In place of calculations or measurements, all entries below give a machine-learned model's estimate of what the named method would yield. Some random noise has been added.

Within the estimated r2SCAN approximation, the work of separation (relaxed separated slabs minus the joined interface, per unit area, with the impurity on its preferred side) for a layer of Au(111) on a substrate of BaSO4(100) (baryte structure) with S at a dose of 6.9e14 cm^-2 sandwiched between them (remark: not checked against measurements) takes the value 0.10 J/m².
For interstitial Fe next to one Mn atom in place of a host Ge atom in Ge, we find the estimated HSE06 defect-pair binding energy (all species neutral, positive for attraction) to be about 2.4 eV.
For a system consisting of the vacancy-dopant cluster AlB2V in Ge (Fd-3m) (remark: all defects neutral), the estimated HSE06 overall binding energy is 0.7 eV.
For a single Bi atom replacing Ge and the Na_i defect side by side in germanium, the estimated HSE06 binding energy (cost of moving the two defects far apart, all species neutral) is 0.7 eV.
With estimated HSE06, the binding energy for the nearest-neighbour configuration of the Co-on-Cd substitution and the Se_Te substitutional defect in CdTe (remark: all defects neutral) is 0.59 eV.
Property: defect-pair binding energy; system: Li substituting for Ge and an extra Ta atom between lattice sites in adjacent positions in the Ge (Fd-3m) lattice (remark: all defects neutral); estimated HSE06 value: 2.53 eV.
